Within ML-r²SCAN, the interchange of one Co atom and one In atom in intermetallic Zr2Co2In (space group #127) (charge: 0) is found to have a site-exchange energy for two neighboring atoms of 1.73 eV. Within ML-r²SCAN, C and Mg on each other's sites in La2MgSnC (space group P4/mmm) (charge: 0) is found to have a site-exchange energy for two neighboring atoms of 4.46 eV. Mg and Be on each other's sites in MgZn2BeS4 (space group Cc) (charge: 0) was studied in ML-r2SCAN+rVV10, where its site-exchange energy for two neighboring atoms equals -0.04 eV. Within ML-r2SCAN+rVV10, K and S on each other's sites in KNbS2 (space group P21/m) (charge: 0) is found to have a site-exchange energy for two neighboring atoms of 5.39 eV. Mn and Ga on each other's sites in Y3Mn2Ga9 (space group Immm) (charge: 0) was studied in ML-r²SCAN, where its site-exchange energy for two neighboring atoms equals 0.77 eV. The interchange of one O atom and one Si atom in GeSi7O16 (space group #152) (charge: 0) was studied in ML-r²SCAN, where its site-exchange energy for two neighboring atoms equals 10.95 eV. Within ML-r2SCAN+rVV10, the interchange of one Bi atom and one Tm atom in thulium bismuth sulfide (TmBi3S6) (space group #11) (charge: 0) is found to have a site-exchange energy for two neighboring atoms of 0.16 eV. The interchange of one Ga atom and one W atom in intermetallic GaW7 (space group #229) (charge: 0) was studied in ML-r²SCAN, where its site-exchange energy for two neighboring atoms equals 1.81 eV.